Q: What does ML-r2SCAN+rVV10 give for Ca2SnTe2S2 (space group #11) (300 K)?
A: The 100 × τ_4ph⁻¹/τ_total⁻¹ for heat-carrying modes is 15.9.

Task: estimate the ML-DFT (r2SCAN) result for Mg3In6Ag4P6W (space group #13).
Answer: ΘD 259 K